Machine-learning estimates for real and hypothetical materials.

single-layer PtSe₂ contacted by Pd(111) by ML-r2SCAN+rVV10 with HSE06 band edges (remark: this method failed a lab check) => n-type SBH 1.2 eV
crystalline Ti₃ReN₄/amorphous Al₂O₃ by ML-r2SCAN (remark: a learned potential made the glass; this method failed a lab check) => effective work function of the metal on the dielectric 3.5 eV
MnRh₅Cu₂ (space group I4/mmm, tetragonal) by ML-r2SCAN, quasi-harmonic to first order => mean linear thermal expansion coefficient at room temperature from r2SCAN 11 ppm/°C
CaAu3Al7 (space group R-3c) by ML-r2SCAN (remark: without LO-TO splitting) => highest phonon wavenumber at q = 0 (without LO–TO splitting) 362 cm^-1
InSe(0001) (P6̄m2)/GeSb₂Te₄(0001) heterointerface by ML-r2SCAN+rVV10 with HSE06 band edges => band offset VBM(InSe) − VBM(GeSb₂Te₄) -0.9 eV
Cu with Fe in solid solution (600 K) by ML-r2SCAN => Gibbs energy of GB segregation -0.1 eV
Fd-3m Bi2Ru2O7(100) on Fm-3m CaF2(111) by ML-r2SCAN+rVV10 (remark: this method failed a lab check) => work of separation 0.5 J/m²
SrYGe3 (space group Cmcm), (011) surface by ML-r2SCAN => work function Φ 3.7 eV
Na3In3SnS8 (space group R-3m) by ML-r2SCAN => electron effective mass 0.5 m0
MgCdSe2 (space group P-4m2), interstitial Se by ML-r2SCAN+rVV10 with HSE06 band edges (remark: further charges may be stable) => donor level (+/0) above Ev 0.4 eV
Nd4PdO7 (space group P-1), (114) surface, from the bulk band edges by ML-r2SCAN (remark: 4f levels left out) => ionization potential 4.9 eV
Bi₆WO₁₂ (space group R3̄, rhombohedral) by ML-HSE06 => ε_inf 5.6
LaY4GaNiPd4 (space group C2/m) by ML-r2SCAN => plasma frequency 2.8 eV
largely disordered Zn₃Nb/amorphous HfO₂, interfacial oxygen 7 nm⁻² by ML-r2SCAN (remark: a learned potential made the glass; this method failed a lab check) => effective work function of the metal on the dielectric 4.5 eV
Ba₂RaTe₃Pd₃O₁₅F₆ (space group C2/m, monoclinic), at 300 K by ML-r2SCAN => isotopically pure lattice thermal conductivity 2.9 W m⁻¹ K⁻¹
RaSc₂O₄ (space group C2/m, monoclinic) by ML-r2SCAN => elastic shear modulus 52 GPa
β-In0.5Ga1.5O3/β-AlGaO3 on β-Ga2O3(−201) by an ML model of a dielectric-dependent hybrid + spin-orbit coupling (remark: this method failed a lab check) => band offset VBM(β-In₀.₅Ga₁.₅O₃) − VBM(β-AlGaO₃) 0.5 eV
Rb₂SiBr₆ (space group Fm3̄m, cubic) by ML-r2SCAN (remark: without LO-TO splitting) => highest phonon wavenumber at q = 0 (without LO–TO splitting) 314 cm^-1
single-layer MoS₂ contacted by Cr(100) by ML-r2SCAN+rVV10 => work of separation without relaxation 3.4 J/m²
Zn0.3125Cd0.6875Se/Hg0.0625Cd0.9375S on ZnSe(001) by ML-HSE06 + spin-orbit coupling (remark: this method failed a lab check) => band offset VBM(Zn₀.₃₁₂₅Cd₀.₆₈₇₅Se) − VBM(Hg₀.₀₆₂₅Cd₀.₉₃₇₅S) 0.6 eV
valentinite (Sb₂O₃), Ru atom occupying an O lattice site, in the growth that favours it most by ML-r2SCAN with HSE06 band edges (remark: further charges may be stable) => formation energy with the Fermi level at midgap 3.1 eV
Ag₂CdGeTeSe₃ (space group Cm, monoclinic), Sb atom occupying a Ge lattice site by ML-r2SCAN+rVV10 with HSE06 band edges (remark: further charges may be stable) => donor level (+/0) above Ev 0.5 eV
Re(0001) on LaInO3(010) (orthorhombic perovskite structure) by ML-r2SCAN+rVV10 (remark: this method failed a lab check) => work of separation 2.6 J/m²